Estimates, from a fitted model

The ML-estimated electron affinity of Br3 C1 F5 O2 Sn1 is of order 5.27 electron volts.